# Estimates from a network trained on simulations (not calculations)

HfGe2 in P-4m2 was studied in ML-r²SCAN, where its room-temperature resistivity equals 21.3 μΩ-cm.
Within ML-r²SCAN, Ag3GeP7 in P21/m is found to have an effective mass of holes of 0.51 m₀.